Estimates, from a fitted model

# ML-estimated thermal conductivity k [W m⁻¹ K⁻¹]; ML-estimated volume per atom [Å³ per atom]; ML-estimated energy of formation [eV/atom]; ML-estimated highest optical phonon frequency [cm⁻¹]
Bi3MoO10V | 1.22 13.8 -1.77 950
CdCr2Te4 | 2.19 27 -0.45 240
Mg0.03SiFe1.97O4 | 2.97 10.8 -2.21 950
Cd2Ge3Sb2Te8 | 0.501 30 -0.23 200
Ca2BaSb2 | 2.88 38 -1.21 190
Bi1.99Ni0.01S3 | 0.84 25 -0.29 290
HfO5 | 3.15 13.4 -1.85 1200
CsHfCl5 | 0.66 31 -2.23 360